Estimated by a model fitted to DFT

ML-predicted r²SCAN+rVV10 predicts that hexagonal terbium(0001) on top of β-Zr₂N₂S(0001) (remark: this method failed a lab check: work of separation) has a work of separation of 3.1 J/m².
ML-predicted r²SCAN+rVV10 gives hexagonal zinc(10-10) on top of cubic niobium carbide (100) a work of separation of 1.5 J/m².